At the ML-r2SCAN meta-GGA level, tetragonal Y$_{5}$Zr$_{6}$Ag$_{5}$Te$_{4}$ (I$\bar{4}$2m, #121) shows a width of hyperbolic range of 0.000 eV.
According to ML-r2SCAN meta-GGA, cubic Ti$_{2}$Fe$_{6}$C (Fm$\bar{3}$m, #225) has a magnetisation of 1.236 T.